Machine-learning estimates, not calculations

According to surrogate r²SCAN+rVV10, Pm-3m ZrRh3(100) on I4/mmm TiAl3(001) has an interfacial work of separation of 6.31 J m-2.

According to surrogate r²SCAN+rVV10, cubic Na(100) grown on trigonal BaZnO2(01-12) (remark: this method failed a lab check: work of separation) has an interfacial work of separation of 0.61 J m-2.

According to surrogate r²SCAN+rVV10, TiSi2(021) (Cmcm) grown on tetragonal FeNi(100) has an interfacial work of separation of 3.78 J m-2.

At the surrogate r²SCAN+rVV10 level, cubic ScAl3(100) grown on tetragonal FePt(100) shows an interfacial work of separation of 4.11 J m-2.

According to surrogate r²SCAN+rVV10, hexagonal Ti2AlC(0001) grown on cubic Na2Te(111) (remark: this method failed a lab check: work of separation) has an interfacial work of separation of 1.11 J m-2.

At the surrogate r²SCAN+rVV10 level, cubic TiIr3(110) grown on tetragonal TiAl3(112) shows an interfacial work of separation of 4.88 J m-2.

At the surrogate r²SCAN+rVV10 level, cubic LaMg(111) grown on trigonal MgCl2(0001) (remark: this method failed a lab check: work of separation) shows an interfacial work of separation of 0.32 J m-2.

According to surrogate r²SCAN+rVV10, cubic TiRu(100) grown on hexagonal BN(0001) (remark: this method failed a lab check: work of separation) has an interfacial work of separation of 1.32 J m-2.

According to surrogate r²SCAN+rVV10, hexagonal Ti3AlC2(0001) grown on cubic AgI(111)A (remark: this method failed a lab check: work of separation) has an interfacial work of separation of 1.99 J m-2.

At the surrogate r²SCAN+rVV10 level, orthorhombic CoGe2(111) grown on hexagonal YB2(11-20) shows an interfacial work of separation of 2.66 J m-2.

At the surrogate r²SCAN+rVV10 level, cubic Rh(111) grown on cubic TiTc(111) shows an interfacial work of separation of 5.02 J m-2.

At the surrogate r²SCAN+rVV10 level, orthorhombic PbCl2(100) grown on hexagonal BeO(11-20) shows an interfacial work of separation of 0.39 J m-2.

At the surrogate r²SCAN+rVV10 level, cubic CdF2(111) grown on hexagonal Na3As(0001) shows an interfacial work of separation of 0.77 J m-2.

According to surrogate r²SCAN+rVV10, cubic CoSi2(110) grown on cubic TaRuSb(110) (remark: this method failed a lab check: work of separation) has an interfacial work of separation of 3.36 J m-2.

According to surrogate r²SCAN+rVV10, cubic Bi2Ru2O7(111) grown on tetragonal GdVO4(100) (remark: this method failed a lab check: work of separation) has an interfacial work of separation of 1.29 J m-2.

At the surrogate r²SCAN+rVV10 level, hexagonal SrP(10-10) grown on hexagonal BaAgP(11-20) shows an interfacial work of separation of 1.32 J m-2.

At the surrogate r²SCAN+rVV10 level, tetragonal CoSn2(110) grown on hexagonal AlB2(0001) shows an interfacial work of separation of 2 J m-2.

According to surrogate r²SCAN+rVV10, cubic Cu(110) grown on rhombohedral HgIn(10-14) has an interfacial work of separation of 2.18 J m-2.

According to surrogate r²SCAN+rVV10, Pm-3m YPt3(110) on Pnma LaYO3(100) (remark: this method failed a lab check: work of separation) has an interfacial work of separation of 2.29 J m-2.

At the surrogate r²SCAN+rVV10 level, cubic CoGa(111) grown on hexagonal Co(0001) shows an interfacial work of separation of 3.96 J m-2.

At the surrogate r²SCAN+rVV10 level, cubic CoAl(110) grown on cubic In2O3(110) (remark: this method failed a lab check: work of separation) shows an interfacial work of separation of 2.25 J m-2.

According to surrogate r²SCAN+rVV10, tetragonal CaMoO4(001) grown on trigonal Rb2PtC2(10-10) has an interfacial work of separation of 0.48 J m-2.

According to surrogate r²SCAN+rVV10, cubic HfO2(111) grown on monoclinic V2O5(001) has an interfacial work of separation of 0.53 J m-2.

According to surrogate r²SCAN+rVV10, hexagonal Ru(10-10) grown on tetragonal TaAs(103) has an interfacial work of separation of 3.61 J m-2.